ZrB$_{12}$/Si(111) metal-semiconductor junction, with interfacial Pt | ML-r2SCAN with HSE06 band edges (remark: this method failed a lab check) | φ$_{Bn}$: 0.50 eV